At the ML-DFT-r2SCAN level, Te2P2Ir3Pt5 (P-6m2, hexagonal) shows a ρλ product along the least favorable axis of 30 ×10⁻¹⁶ Ω m².